Machine-learning estimates, not calculations

1. hexagonal TaS$_2$(0001) on orthorhombic CaAg(001): ML-predicted r2SCAN+rVV10 work of separation 2.07 J/m^2
2. tetragonal Ti$_2$N(110) on trigonal Ta$_2$C(0001): ML-predicted r2SCAN+rVV10 work of separation 4.08 J/m^2
3. cubic Sc$_3$InN(110) on orthorhombic KAuO$_2$(010): ML-predicted r2SCAN+rVV10 (remark: this method failed a lab check: work of separation) work of separation 2.69 J/m^2
4. F-43m SiGe(110) on Pmmm KAuO2(010): ML-predicted r2SCAN+rVV10 work of separation 0.35 J/m^2
5. cubic Rb$_2$Se(110) on orthorhombic LaFeO$_3$(100): ML-predicted r2SCAN+rVV10 work of separation 0.7 J/m^2
6. hexagonal Ti$_3$Al(10$\bar{1}$0) on cubic NdPt$_2$(111): ML-predicted r2SCAN+rVV10 work of separation 4 J/m^2
7. hexagonal C(0001) on cubic SrPd$_2$(111): ML-predicted r2SCAN+rVV10 work of separation 0.78 J/m^2
8. monoclinic Pt$_5$Se$_4$(001) on tetragonal AlInP$_2$(112) [zincblende (110)]: ML-predicted r2SCAN+rVV10 (remark: this method failed a lab check: work of separation) work of separation 0.86 J/m^2
9. I4/m Zr5Te4(110) on Fm-3m PtSn2(110): ML-predicted r2SCAN+rVV10 work of separation 1.1 J/m^2
10. orthorhombic SrNbO$_3$(100) on orthorhombic LaScO$_3$(100): ML-predicted r2SCAN+rVV10 (remark: this method failed a lab check: work of separation) work of separation 2.91 J/m^2
11. monoclinic Sr$_2$Ru$_3$O$_{10}$(10$\bar{1}$) on monoclinic Al$_2$O$_3$(100): ML-predicted r2SCAN+rVV10 (remark: this method failed a lab check: work of separation) work of separation 0.89 J/m^2
12. tetragonal CrO$_2$(100) on hexagonal WC(11$\bar{2}$0): ML-predicted r2SCAN+rVV10 work of separation 2.7 J/m^2
13. cubic BaS(100) on monoclinic BiVO$_4$(010): ML-predicted r2SCAN+rVV10 work of separation 0.6 J/m^2
14. orthorhombic Nb$_3$B$_4$(001) on hexagonal NbSi$_2$(10$\bar{1}$0): ML-predicted r2SCAN+rVV10 work of separation 4.13 J/m^2
15. Fm-3m DyH2(110) on Pnma PdSi(111): ML-predicted r2SCAN+rVV10 work of separation 2.09 J/m^2
16. hexagonal Hf$_5$Si$_3$(0001) on cubic ScPd$_3$(100): ML-predicted r2SCAN+rVV10 work of separation 4.36 J/m^2
17. hexagonal AuSn(0001) on cubic YB$_6$(111): ML-predicted r2SCAN+rVV10 work of separation 1.56 J/m^2
18. lithium niobate-structured LiTaO$_3$(11$\bar{2}$0) covered by Al$_3$Sc(111): ML-predicted r2SCAN+rVV10 (remark: this method failed a lab check: a work of adhesion's change between two substrates) work of separation 1.54 J/m^2
19. tetragonal Ta$_2$Si(112) on orthorhombic GdAlO$_3$(110): ML-predicted r2SCAN+rVV10 (remark: this method failed a lab check: work of separation) work of separation 2.39 J/m^2
20. hexagonal K$_3$As(10$\bar{1}$0) on rhombohedral CaSnF$_6$(01$\bar{1}$2): ML-predicted r2SCAN+rVV10 work of separation 0.88 J/m^2
21. P63/mcm Nb5N6(10-10) on Fd-3m LuIr2(100): ML-predicted r2SCAN+rVV10 work of separation 4.28 J/m^2
22. P-6m2 TaN(10-11) on Fd-3m LaMg2(111): ML-predicted r2SCAN+rVV10 work of separation 2.67 J/m^2
23. orthorhombic Ga(111) on hexagonal Nb$_3$Te$_4$(10$\bar{1}$0): ML-predicted r2SCAN+rVV10 work of separation 1.25 J/m^2
24. cubic Co$_2$FeAl(111) on orthorhombic BaZnOS(011): ML-predicted r2SCAN+rVV10 (remark: this method failed a lab check: work of separation) work of separation 1.55 J/m^2
25. matlockite-structured LaOCl(001) covered by Tl(0001): ML-predicted r2SCAN+rVV10 (remark: this method failed a lab check: a work of adhesion's change between two substrates) work of separation 0.34 J/m^2
26. cubic TiRe(100) on hexagonal SrPd$_5$(0001): ML-predicted r2SCAN+rVV10 work of separation 4.66 J/m^2
27. tetragonal NbGa$_3$(101) on cubic Si(100): ML-predicted r2SCAN+rVV10 (remark: this method failed a lab check: work of separation) work of separation 2.52 J/m^2
28. orthorhombic SrGd$_2$O$_4$(001) on cubic BeTe(110): ML-predicted r2SCAN+rVV10 work of separation 0.73 J/m^2
29. W5Si3-structured W$_5$Si$_3$(101) covered by Ni(111): ML-predicted r2SCAN+rVV10 (remark: this method has passed no lab check, and failed one on pairs that react) work of separation 4.36 J/m^2
30. Pm-3m YMg(110) on P21/m Ir4Si5(001): ML-predicted r2SCAN+rVV10 work of separation 3.16 J/m^2
31. rock salt-structured BaO(110) covered by Al(001): ML-predicted r2SCAN+rVV10 (remark: this method failed a lab check: a work of adhesion's change between two substrates) work of separation 1.45 J/m^2
32. orthorhombic CaTi$_2$O$_4$(001) on hexagonal NbN(10$\bar{1}$0): ML-predicted r2SCAN+rVV10 work of separation 2.18 J/m^2